Surrogate-model predictions

According to ML-estimated r²SCAN+rVV10, Ti5Si3 (10-10) [P63/mcm] with a Nb3Au (100) [Pm-3n] overlayer has an interfacial work of separation of 4.02 J m⁻². At the ML-estimated r²SCAN+rVV10 level, ScB2 (10-11) [P6/mmm] with a W (111) [Im-3m] overlayer shows an interfacial work of separation of 3.52 J m⁻². According to ML-estimated r²SCAN+rVV10, Al (111) [Fm-3m] with a VB2 (10-11) [P6/mmm] overlayer has an interfacial work of separation of 2.43 J m⁻². At the ML-estimated r²SCAN+rVV10 level, ZrGe2 (010) [Cmcm] with a TiGa3 (101) [I4/mmm] overlayer shows an interfacial work of separation of 2.72 J m⁻². According to ML-estimated r²SCAN+rVV10, ZrH2 (101) [I4/mmm] with a RuAl (100) [Pm-3m] overlayer has an interfacial work of separation of 4.57 J m⁻². According to ML-estimated r²SCAN+rVV10, NdZn (110) [Pm-3m] with an Ag (100) [Fm-3m] overlayer has an interfacial work of separation of 2.06 J m⁻². According to ML-estimated r²SCAN+rVV10, a W (110) coating on B-terminated aluminium diboride-type TaB2 (0001) (remark: this method has passed no lab check, and failed one on pairs that react) has an interfacial work of separation of 4.97 J m⁻². According to ML-estimated r²SCAN+rVV10, Ti2GaC (0001) [P63/mmc] with a HfB2 (10-11) [P6/mmm] overlayer has an interfacial work of separation of 4.26 J m⁻².